Neural-network predictions:

an ML model of a dielectric-dependent hybrid with spin–orbit coupling run on β-Ga2O3/β-Al1.5In0.5O3 heterojunction on a (001) β-AlIn0.25Ga0.75O3 substrate (remark: this method failed a lab check) finished: hole barrier from the first layer into the second = 0.23 eV
ML-r2SCAN run on crystalline AlV/a-Al2O3 gate stack, with 2 interfacial O atoms per nm² (remark: a learned potential made the glass) finished: unrelaxed work of separation = 1.99 J/m²
ML-r2SCAN+rVV10 run on monolayer MoSSe (S side down) on VSe2 finished: unrelaxed work of separation = 0.31 J/m²
ML-r2SCAN with HSE06's shift run on amorphous Si59Al41 oxynitride with 33% N (remark: a learned potential made the glass; this method failed a lab check) finished: predicted Tauc gap = 5.43 eV
ML-r2SCAN run on Mg4As6ON12 in I-43m, at 300 K finished: isotopically pure lattice thermal conductivity = 37 W/(m K)
ML-r2SCAN run on Sc3Sn2SbTe8 in C2/m, no. 12 finished: electronic permittivity = 15.5
ML-r2SCAN run on Li12Ca5Nb4As9N5 in Ibca finished: hole mass = 0.77 m_e
ML-r2SCAN+rVV10 run on Na3CePu3S8 in R-3m, no. 166 finished: formation energy = -1.95 eV/atom
ML-r2SCAN+rVV10 run on Gd2BiO2(103) (I4/mmm) deposited on NaNO3(10-11) (R-3c) (remark: this method failed a lab check) finished: work of separation = 0.84 J/m²
ML-r2SCAN run on Ba6Mo2ON6 in R-3, no. 148 finished: predicted band gap = 0.14 eV
ML-r2SCAN+U run on La2ScAlCo4O10 in P21 finished: bulk modulus = 133 GPa
ML-r2SCAN+U and HSE06 run on K3Co2PaO6 in C2/m, no. 12 finished: static dielectric constant = 12.8
ML-r2SCAN run on Ti3Y2Fe in P4/mmm, no. 123 finished: formation energy = 0.08 eV/atom
ML-r2SCAN+rVV10 run on Pb(111)/α-cristobalite-type SiO2(001) interface (remark: this method failed a lab check) finished: work of separation = 1.05 J/m²
ML-r2SCAN run on BaAlC in R-3m, no. 166, C–Ba antisite pair, charge: 0 finished: energy to exchange two nearby atoms = 6.06 eV
ML-r2SCAN run on Zn3Hg4Ru9N4 in P4/mmm, no. 123 finished: formation energy = 0.05 eV/atom
ML-DD-r2SCANH with spin-orbit coupling run on Na2TiO3 in Cmc21, no. 36 finished: predicted band gap = 7.61 eV
ML-r2SCAN+rVV10 run on tantalum lead oxide glass (Ta0.7Pb0.3O2.05) (remark: a learned potential made the glass) finished: density = 7.90 g/cm³
ML-HSE06 run on Mg4Te3Se in R3m, no. 160 finished: electronic permittivity = 4.80
ML-r2SCAN run on Cs2KGe9As9 in P1, no. 1 finished: formation energy = -0.24 eV/atom
ML-PBEsol run on Ta2CoB2 in P4/mbm, no. 127 finished: phonon-limited resistivity at 300 K = 37.7 μΩ cm
ML-r2SCAN run on Au2Sr16Sn in R3m, no. 160 finished: predicted band gap = 0.00 eV
ML-r2SCAN with HSE06 band edges run on dicalcium stannide in Pnma, no. 62, substitutional Na on the Ca site (NaCa), Δμ at the growth limit of lowest defect ΔHf (remark: further charges may be stable) finished: formation energy with Fermi level in mid gap = -0.03 eV
ML-r2SCAN+rVV10 with HSE06 band edges run on Pb(001)/CaSnO3(001) interface finished: electron barrier = 0.67 eV
ML-r2SCAN run on ErIrGe2 in Immm, no. 71, (001) face finished: surface energy = 1.32 J/m2
ML-r2SCAN run on TaB2 on an AlGaSb2(001) substrate finished: interface energy = 1.31 J/m²
ML-PBEsol+U run on Co2Te2SO12 in R-3m, no. 166 finished: electronic permittivity = 4.83
ML-r2SCAN run on crystalline Ir3Al on amorphous Al2O3 (remark: a learned potential made the glass) finished: unrelaxed work of separation = 1.98 J/m²
ML-r2SCAN+rVV10 run on InSnTe3 homobilayer (remark: this method failed a lab check) finished: work of separation = 0.303 J/m²
ML-r2SCAN run on Zr4CoN2 in Cmcm, no. 63 finished: formation energy = -1.25 eV/atom
ML-r2SCAN+rVV10 run on Pt(110) (Fm-3m) deposited on LiAlGe(110) (F-43m) (remark: this method failed a lab check) finished: work of separation = 4.04 J/m²
ML-r2SCAN+rVV10 run on Fm-3m Co2FeGa(111) on C2/m NbSb2(20-1) (remark: this method failed a lab check) finished: work of separation = 2.97 J/m²